Estimates for ideal, clean interfaces

1. Ca(001)–Ta2Si(101) (CuAl2 type) interface: estimated r2SCAN+rVV10 (remark: this method has passed no lab check, and failed one on pairs that react) work of interfacial separation per unit area 2 J/m2
2. P4_2/mnm IrO2(100) on Cmcm ScGe(001): estimated r2SCAN+rVV10 interface separation energy 4.3 J/m2
3. I4/mmm TaNi2(112) on Fd-3m TiW(110) [bcc (110)]: estimated r2SCAN+rVV10 interface separation energy 4.8 J/m2
4. P4/mmm TaRu(101) on Fm-3m Tl2PtCl6(100): estimated r2SCAN+rVV10 (remark: this method failed a lab check: work of separation) interface separation energy 0.9 J/m2
5. I-42d CaGeN2(001) on Cmc2_1 Bi2GeO5(110): estimated r2SCAN+rVV10 interface separation energy 1.7 J/m2
6. Cmcm LaRh(010) on Fd-3m ZrMo2(100): estimated r2SCAN+rVV10 interface separation energy 2.7 J/m2
7. P6_222 NbGe2(0001) on Pm-3m TiRu(100): estimated r2SCAN+rVV10 interface separation energy 4.4 J/m2
8. Pnma AlO2H(100) on F-43m InP(100): estimated r2SCAN+rVV10 interface separation energy 0.5 J/m2
9. Fd-3m C(100) on P2_1/c NdS2(010): estimated r2SCAN+rVV10 interface separation energy 1.9 J/m2
10. Fm-3m NaF(100) on Pnma YCuS2(100): estimated r2SCAN+rVV10 interface separation energy 0.5 J/m2
11. P6/mmm NdGa2(0001) on P-3m1 SrMg2N2(10-11): estimated r2SCAN+rVV10 (remark: this method failed a lab check: work of separation) interface separation energy 1.4 J/m2
12. Fd-3m LuIr2(111) on P3112 V6C5(0001): estimated r2SCAN+rVV10 interface separation energy 5.4 J/m2